Machine-learning estimates, not calculations

{"compound": "MoS2", "space_group": "P63/mmc", "system": "migration of interstitial He, bulk 2H, charge +2", "method": "ML-predicted HSE06", "diffusion barrier [eV]": 0.98}